Estimated by a model fitted to DFT

{"compound": "Hf0.5Zr0.5O2 in hafnia's polar orthorhombic form, with Hf and Zr in alternate (001) planes", "system": "Mn_Hf-V_O pair", "method": "estimated HSE06", "binding energy (positive if they attract) (Mn_Hf(-3) + v_O(-1) → Mn_Hf–v_O(-4)) [eV]": 0.43}
{"compound": "monoclinic ZrO2", "system": "one N atom in an interstitial position as a nearest neighbour of one Ga atom in place of a host Zr atom", "method": "surrogate HSE06", "binding energy (attraction positive) for Ga_Zr(+1) + N_i(+3) → Ga_Zr–N_i(+4) [eV]": 1.73}
{"compound": "In0.5Ga0.5As, with In and Ga in alternate (001) planes (the real alloy is mostly random)", "system": "interstitially diffusing Pd in charge state +1", "method": "ML-predicted r2SCAN", "hopping barrier for long-range diffusion [eV]": 0.24}
{"compound": "wurtzite ZnO", "space_group": "P63mc", "system": "Ga on the Zn sublattice next to Ti on the Zn sublattice", "method": "ML-estimated HSE06", "charge-neutral pair binding energy [eV]": -0.51}
{"compound": "ZnTe", "space_group": "F-43m", "system": "migration of interstitial W, zinc-blende, charge +6", "method": "ML-r2SCAN", "kinetic barrier to long-range diffusion [eV]": 2.06}
{"compound": "α-quartz SiO2", "space_group": "P3221", "system": "interstitial O atom with Sc occupying one Si site as its nearest neighbour", "method": "ML-HSE06", "remark": "shallow levels aren't counted", "0/-1 ionization level above the VBM [eV]": 2.76}
{"compound": "bulk 2H-WS2", "system": "substitutional Ba on the W sublattice paired with C in place of one S atom", "method": "ML-HSE06", "remark": "shallow levels aren't counted", "0/-1 charge-state transition energy above the VBM [eV]": 0.69}
{"compound": "2H-MoS2", "space_group": "P63/mmc", "system": "single Ca atom replacing Mo adjacent to one O atom in place of a host S atom", "method": "ML-estimated HSE06", "binding energy of the pair in charge state 0 [eV]": 1.05}
{"compound": "wurtzite GaN", "system": "cadmium on the gallium site next to substitutional hafnium on the gallium sublattice", "method": "ML-estimated HSE06", "remark": "shallow levels aren't counted", "transition level above valence band (+1/0) [eV]": 0.07}
{"compound": "monoclinic HfO2", "space_group": "P21/c", "system": "Na substituting for Hf in the first coordination shell of the Nb-on-Hf substitution", "method": "surrogate HSE06", "reaction energy gain for Na_Hf(-3) + Nb_Hf(+1) → Na_Hf–Nb_Hf(-2) [eV]": 0.99}
{"compound": "MgO", "space_group": "Fm-3m", "system": "germanium hopping via vacancies, rock-salt, on Mg's site, paired with a vacancy of Mg, charge 0", "method": "estimated r2SCAN", "migration barrier [eV]": 2.59}
{"compound": "bixbyite In2O3", "space_group": "Ia-3", "system": "Nb on In's site next to interstitial O", "method": "ML-HSE06", "remark": "shallow levels aren't counted", "+2/0 thermodynamic level (from VBM) [eV]": 1.63}
{"compound": "Al2O3", "system": "Te_O + V_O complex carrying total charge +2, corundum", "method": "ML-r2SCAN", "migration energy [eV]": 3.38}
{"compound": "BN", "space_group": "F-43m", "system": "Cr in interstitial configuration with charge +2, zinc-blende", "method": "ML-estimated r2SCAN", "hopping barrier for long-range diffusion [eV]": 2.44}
{"compound": "bixbyite Sc2O3", "system": "Ni interstitial immediately neighbouring Al at a site normally held by Sc", "method": "estimated HSE06", "complex binding energy, Al_Sc(0) + Ni_i(+2) → Al_Sc–Ni_i(+2) [eV]": 0.66}
{"compound": "zinc-blende GaAs", "system": "C_As + V_As complex with charge 0", "method": "ML-predicted r2SCAN", "rate-limiting migration barrier [eV]": 2.6}
{"compound": "wurtzite AlN", "space_group": "P63mc", "system": "S on N's site next to interstitial vanadium (V, which isn't a vacancy)", "method": "ML-HSE", "binding energy for S(N)• + vanadiumᵢ• ⇌ (S(N)-vanadiumᵢ)•• (energy released on pairing) [eV]": -0.44}
{"compound": "4H-SiC", "space_group": "P63mc", "system": "substitutional Li on the Si sublattice next to a missing Si atom", "method": "ML-estimated HSE06", "binding energy (positive if they attract) (between neutral defects) [eV]": 1.15}
{"compound": "InGaZnO4", "system": "H atom at an interstitial site carrying total charge -1, ordered crystalline", "method": "ML-estimated r2SCAN", "migration barrier [eV]": 0.91}
{"compound": "rhombohedral LaAlO3", "system": "calcium substituting for aluminum paired with a N_O substitution", "method": "ML-HSE06", "remark": "shallow levels aren't counted", "transition level above valence band (-1/-2) [eV]": 2.48}
{"compound": "Si", "space_group": "Fd-3m", "system": "Sb interstitial in charge state -1, diamond-cubic", "method": "ML-r2SCAN", "migration barrier [eV]": 0.85}
{"compound": "anatase TiO2", "system": "Be on the Ti sublattice and Y at a site normally held by Ti side by side", "method": "estimated HSE06", "remark": "shallow levels aren't counted", "-1/-3 charge-state transition energy above the VBM [eV]": 1.61}
{"compound": "zinc-blende InP", "system": "nearest-neighbor pair of substitutional O on the P sublattice and As at an In site", "method": "ML-HSE06", "pair binding energy at total charge +1 [eV]": 1.23}
{"compound": "CdTe", "space_group": "F-43m", "system": "interstitially diffusing In in the +1 charge state, zinc-blende", "method": "surrogate r2SCAN", "migration barrier [eV]": 0.85}